Neither calculated nor measured, every value below is a machine-learned model's estimate of what the named method would find. Some random noise has been added.

Modelling the complex formed by a substitutional Co atom and a S interstitial defect in α-Ge with ML-estimated HSE06 hybrid DFT, one finds that the binding energy (positive if they attract) (between neutral defects) is 0.8 eV.
System: the vacancy-centred SB3V cluster in Si-I (remark: all defects neutral); functional: ML-estimated HSE06 hybrid DFT; total vacancy-dopant binding energy: 4.7 eV.
According to ML-estimated HSE06 hybrid DFT, the trap binding energy (last interstitial only, all species neutral, positive if trapped) for one lithium atom in an interstitial position attached to the vacancy-dopant cluster BeV in diamond-cubic Ge (Fd-3m) equals about 2.0 eV.
The ML-estimated HSE06 hybrid DFT value of the overall binding energy for the vacancy-dopant cluster Zn2SiV in α-Ge (remark: all defects neutral) is 2.0 eV.
